Estimates from a network trained on simulations for real and hypothetical materials (not simulated directly)

| formula | symmetry | system | method | remark | result |
|---|---|---|---|---|---|
| BaClRuP2 | I-4m2, No. 119 | - | ML-r²SCAN | - | incompressibility 61 GPa |
| Cs2BrF | P4/nmm | - | ML-r2SCAN+rVV10 | - | CBM effective mass 0.42 m_e |
| Nb5Fe4Pd | C2/m | (010) surface | ML-RPBE | - | RPBE adsorption energy of C 0.69 eV |
| Pr3PbTe | P2_1/m, No. 11 | - | ML-r2SCAN+rVV10 | - | formation energy -1.03 eV/atom |
| ZnNiTi2O6 | C2/c, No. 15 | - | ML-HSE06, on the structure from r2SCAN+U | - | clamped-ion dielectric permittivity ε(∞) 4.27 |
| K3LiMg4As4O16 | P4mm, No. 99 | - | ML-TASK | - | estimated band gap 5.26 eV |
| YBF6 | P-1, No. 2 | - | ML-r2SCAN+U | - | CBM effective mass 2.49 m_e |
| a-Ge18Te56S26 | - | - | ML-r2SCAN with HSE06's shift | a learned potential made the glass; this method failed a lab check | estimated Tauc optical gap 0.79 eV |
| TaNbCo | Fmmm | - | ML-r²SCAN | - | estimated band gap 0.00 eV |
| crystalline TiLu on amorphous HfSiO4 | - | - | ML-r²SCAN | a learned potential made the glass; this method failed a lab check | effective gate work function φm,eff 3.67 eV |
| Al3Ti12Zn | P4/mmm, No. 123 | - | ML-r²SCAN | - | plasma energy 2.22 eV |
| YGaAlN3 | P-6m2 | - | ML-r²SCAN | - | clamped-ion dielectric permittivity ε(∞) 5.69 |
| ThNiPb | P63mc | - | ML-r²SCAN | - | formation energy -0.47 eV/atom |
| (100) Fe6SiB2 surface | Immm, No. 71 | - | ML-r²SCAN | - | surface energy per unit area 2.46 J/m2 |
| Ti3Tl3SO10 | P6_3, No. 173 | - | ML-r²SCAN | - | low-frequency dielectric constant 29.3 |
| Tl5Zn12Cr10Mo15Ir18 | Fmm2 | - | ML-r²SCAN | - | formation energy -0.16 eV/atom |
| (30-2) Fe7Co3Be10 surface | P2/m, No. 10 | - | ML-r²SCAN | - | surface energy per unit area 2.65 J/m2 |
| a-(Ta2O5)0.314(SiO2)0.54(B2O3)0.146 | - | - | ML-r2SCAN with HSE06's shift | a learned potential made the glass; this method failed a lab check | estimated Tauc optical gap 5.10 eV |
| Ga3AlN4 | Pm | Si on Ga's site | ML-r2SCAN with HSE06 band edges | further charges may be stable | charge-state transition level (+1/0) referenced to the VBM 3.70 eV |
| W(110) on top of ZnF2(110) (rutile structure) | - | - | ML-r2SCAN+rVV10 | this method failed a lab check | W_sep 1.07 J/m2 |
| NiZn on amorphous SiO2 | - | - | ML-r²SCAN | a learned potential made the glass; this method failed a lab check | effective gate work function φm,eff 3.93 eV |
| LiInN | P-3m1 | - | ML-r²SCAN | - | shear modulus of elasticity 57 GPa |
| Ba2VGaCuO17 | C2/c | - | ML-DD-RSH-CAM with spin-orbit coupling | - | estimated band gap 4.34 eV |
| SrxPb1−xTiO3 (x = 0.5)/SrHfO3 heterojunction on SrTiO3(001) | - | - | an ML model of a dielectric-dependent hybrid with spin–orbit coupling | this method failed a lab check | valence-band edge of the first layer above that of the second layer 1.51 eV |